Surrogate-model predictions

When tetragonal MoSi₂(001) on cubic YH₂(111) is calculated with ML-r2SCAN+rVV10, the separation work is 2.49 J m⁻².

When tetragonal InBi(001) on hexagonal Pt₂Si₃(0001) is calculated with ML-r2SCAN+rVV10, the separation work is 1.48 J m⁻².

We ran ML-r2SCAN+rVV10 on Fm-3m YH2(110) on P6222 CrSi2(10-10) (remark: this method failed a lab check: work of separation) and found that its separation work is 2.48 J m⁻².

We ran ML-r2SCAN+rVV10 on Li(110)/ReO₃(110) (remark: this method has passed no lab check, and failed one on pairs that react) and found that its ideal work of separation (W_sep) is 2.55 J m⁻².

When orthorhombic PtSi(100) on hexagonal Ti₃AlC₂(0001) is calculated with ML-r2SCAN+rVV10, the separation work is 4.4 J m⁻².

When P63/mcm Hf5Si3(0001) on P-3m1 HfTe2(0001) is calculated with ML-r2SCAN+rVV10, the separation work is 1.57 J m⁻².

We ran ML-r2SCAN+rVV10 on cubic HfMo₂(110) on cubic PrMg(100) and found that its separation work is 3.14 J m⁻².

We ran ML-r2SCAN+rVV10 on K(110)/La-terminated La₂SiO₅(010) (remark: this method failed a lab check: a work of adhesion's change between two substrates) and found that its ideal work of separation (W_sep) is 0.42 J m⁻².

When I-4 ZnIn2Se4(100) on I-42d MgSiAs2(001) is calculated with ML-r2SCAN+rVV10, the separation work is 1.03 J m⁻².

We ran ML-r2SCAN+rVV10 on tetragonal Pa(110) on hexagonal CuScO₂(112̄0) (remark: this method failed a lab check: work of separation) and found that its separation work is 2.91 J m⁻².

When tetragonal AcOCl(001) on tetragonal MgTa₂O₆(100) is calculated with ML-r2SCAN+rVV10, the separation work is 0.62 J m⁻².

When Ca(111)/ZnGa₂O₄(001) is calculated with ML-r2SCAN+rVV10 (remark: this method failed a lab check: a work of adhesion's change between two substrates), the ideal work of separation (W_sep) is 1.9 J m⁻².